Estimates for ideal, clean interfaces

1. Pm-3m TaIr3(111) on I4/m Ti5Se4(100): surrogate r2SCAN+rVV10 work of separation 2.72 J/m²
2. Al3Sc(111) on a PbWO4(101) substrate: surrogate r2SCAN+rVV10 (remark: this method failed a lab check: a work of adhesion's change between two substrates) work of separation 0.74 J/m²